Na2O5Os (P21/c), v_O migration, ion charge: 1, path: the easiest by ML-HSE06 on a learned potential's paths -> barrier height for migration 0.7 eV
La3Y2Pa5Se20 (P4/mmm) by ML-HSE06 -> electronic contribution to the dielectric constant 10